Surrogate-model predictions

- cuprous oxide (space group Pn-3m, cubic), platinum hopping between interstitial positions, cuprite, neutral: ML-DFT-HSE06 migration barrier 0.98 eV
- silicon (space group Fd-3m, cubic), indium hopping between interstitial positions, diamond-cubic, -1 charge state: ML-predicted DFT-r2SCAN migration barrier 1.09 eV
- TaC (space group Fm-3m), S migration by the vacancy mechanism, rock-salt, on Ta's site, paired with a vacancy of Ta: ML-predicted DFT-r2SCAN migration barrier 4.85 eV
- molybdenum (space group Im-3m, cubic), molybdenum-vacancy-assisted migration of molybdenum-site indium, bcc: ML-DFT-r2SCAN migration barrier 1.7 eV
- AlN (space group P63mc), S migration by the interstitial mechanism, wurtzite, charge +2: ML-predicted DFT-r2SCAN migration barrier 1.68 eV
- Sc2O3 (space group Ia-3), Be migration by the interstitial mechanism, bixbyite, charge +2: surrogate DFT-r2SCAN migration barrier 1.84 eV
- silicon carbide (space group P6<sub>3</sub>mc, hexagonal), manganese hopping between interstitial positions, 4H, neutral: surrogate DFT-r2SCAN migration barrier 2.2 eV
- zinc selenide (space group F-43m, cubic), gallium hopping between interstitial positions, zinc-blende, +1 charge state: ML-estimated DFT-r2SCAN migration barrier 0.99 eV